Surrogate-model predictions (not calculations).

[ML-HSE06] KRbAl2Si6O16 (P-1): ε_∞ = 2.24
[ML-r²SCAN] CsBaNpCoSe5 (R-3): ε_∞ = 7.62
[ML-r²SCAN] C12H15N3O (P-1): r2SCAN electronic dielectric constant = 2.87
[ML-PBEsol+U] Bi23AuAl8O48 (Pm): ε_∞ = 5.94
[ML-r²SCAN] ScB4P4N (R3m): r2SCAN electronic dielectric constant = 10.6
[ML-r²SCAN] ZnGeTeO6 (P-31c): r2SCAN electronic dielectric constant = 3.91
[ML-HSE06] NiMn(PO4)2 (P21/m): ε_∞ = 4.05
[ML-r²SCAN] LiHoGeO4 (C222): ε_∞ = 3.39
[ML-HSE06] Cs2HfBr4F2 (I4/mmm): ε_∞ = 2.81
[ML-r2SCAN+U and HSE06] NaFeAs2O7 (C2): ε_∞ = 3.32
[ML-r²SCAN] Sr2Nd2O5 (Pnma): ε_∞ = 3.71
[ML-r²SCAN] La4Sc3AlO12 (P-1): ε_∞ = 4.58
[ML-HSE06] K3Sc(OH)6 (R-3c): ε_∞ = 2.44
[ML-HSE06] Cs7CaTe5F23 (P4/nbm): ε_∞ = 2.35
[ML-r²SCAN] ordered Hf0.5Ti0.5O2 (P1): ε_∞ = 5.37
[ML-PBEsol+U] SrCa2U4ZnO16 (Pmn21): ε_∞ = 5.01